1. C3H7O8Sc in P-1: ML-r2SCAN+rVV10 hole DOS mass mdh 11 m0